Machine-learning estimates, not calculations

ML-r2SCAN+rVV10 run on tetragonal AgAlSe2(101) on tetragonal CdSnP2(101) finished: interface separation energy = 0.8 J/m²